Formula, Theory, Remark, Elastic modulus (E) [GPa]
amorphous Ti3Si74C23 (2.650 g/cc), ML-r²SCAN+rVV10, a learned potential made the glass, 171
amorphous (ZnO)0.58(PbO)0.18(SiO2)0.16(SnO2)0.08, ML-r²SCAN+rVV10, a learned potential made the glass, 68
amorphous Ta0.8Si0.15P0.05O0.97N0.97, ML-r²SCAN+rVV10, a learned potential made the glass, 136
amorphous Si71Ca19Al10 oxynitride with 59% N, ML-r²SCAN+rVV10, a learned potential made the glass, 149
"amorphous Si53C7N40 (at.%, 3.097 g/cc)", ML-r²SCAN+rVV10, a learned potential made the glass, 262
amorphous (HfO2)0.343(Al2O3)0.143(ZrO2)0.274(TiO2)0.24, ML-r²SCAN+rVV10, a learned potential made the glass, 142
amorphous B41C42N17 (2.869 g/cc), ML-r²SCAN+rVV10, a learned potential made the glass, 477
amorphous Ni61Ge32Hf7 oxide, ML-r²SCAN+rVV10, a learned potential made the glass, 98